Predictions of a model fitted to DFT for possibly hypothetical materials (not simulated directly).

ML-r2SCAN with HSE06 band edges run on film of Pd2B on GaN(0001) (remark: this method failed a lab check) finished: n-SBH = 1.27 eV
ML-r²SCAN run on orthorhombic LaSc2Ta5 (No. 71) finished: estimated energy band gap = 0.00 eV
ML-r2SCAN+rVV10 run on amorphous La48Al34Si18 oxide (remark: a learned potential made the glass) finished: formation energy = -3.48 eV per atom
ML-r2SCAN+rVV10 run on Ag2BiAsTe4 (P2/m) finished: plasma frequency = 1.80 eV
ML-r2SCAN+rVV10 run on Nd2O3(01-11)/SrCO3(101) interface (remark: this method failed a lab check) finished: separation work = 0.90 J/m2
ML-HSE06 with spin–orbit coupling run on junction between InxGa1−xP (x = 0.5) and Al0.5Ga0.5As0.8125Sb0.1875, pseudomorphic on AlP0.875Sb0.125(110) (remark: this method failed a lab check) finished: ΔEc (Al0.5Ga0.5As0.8125Sb0.1875 relative to In0.5Ga0.5P) = -0.14 eV
ML-r2SCAN+rVV10 run on C2/c Cu6Sn5(100) on Pnnm Zr2Se(010) (remark: this method failed a lab check) finished: separation work = 2.53 J/m2
ML-r²SCAN run on crystalline Nb3Al on an a-HfO2 substrate, with 7 O/nm² at the interface (remark: a learned potential made the glass) finished: work per unit area to separate the interface without relaxation = 2.66 J/m2
ML-r²SCAN run on cubic La8LiGa7O24 (No. 221) finished: B0 = 182 GPa
ML-DD-RSH-CAM with spin-orbit coupling run on DyOCl (P4/nmm) (remark: 4f levels left out) finished: estimated energy band gap = 7.55 eV
an ML model of the study of adsorption in HSE06+D4 (starting from r2SCAN's structures) run on La2FeAl4Ge2 (I4/mmm), (103) surface finished: NH3 adsorption energy (HSE06+D4) = -1.04 eV
ML-r2SCAN+U+rVV10 run on orthorhombic BiCrGeO5 (No. 42) finished: E_form = -1.86 eV per atom